Surrogate-model predictions

## monoclinic HfO2, interstitial Be immediately neighbouring F on the O sublattice
ML-predicted HSE06 results
complex binding energy, F_O(+1) + Be_i(+2) → F_O–Be_i(+3): -0.45 eV